Surrogate-model predictions

Crystal, Symmetry, Case, Theory, Remark, Result
B4 ZnO, -, Fe on Zn's site next to Mg on Zn's site, ML-HSE06, shallow levels aren't counted, +2/+1 charge-state transition energy above the VBM 0.04 eV
cubic Y2O3, Ia-3, N substituting for O next to N in place of one O atom, ML-predicted HSE06, shallow levels aren't counted, transition level above valence band (+2/+1) 2.39 eV